Provenance: each value below was estimated by a machine-learned model emulating the named method, and none was calculated or measured. Some random noise has been added.

For the bulk-to-interface transfer energy (dopant energy at the best interface site minus that in the semiconductor) of the Ir (fcc)/SiGe(110) interface with Al on a host lattice site (remark: an idealized interface), ML-estimated r2SCAN yields -1.01 eV.
For the AlV complex in germanium after capturing one Ag atom in an interstitial position, the neutral-interstitial binding energy expected from ML-estimated HSE06 is 3.16 eV.
The predicted binding energy (separated minus paired, all defects neutral) for a substitutional Na atom next to Ni occupying one Ge site in germanium, using ML-estimated HSE06, is 1.4 eV.
Going by ML-estimated HSE06, the neutral binding energy (referenced to the two isolated neutral defects, positive if pairing is favoured) for substitutional Ta on the Si site next to Cd at a site normally held by Si in SiGe, ordered as zinc blende (the real alloy is random) should be 1.24 eV.
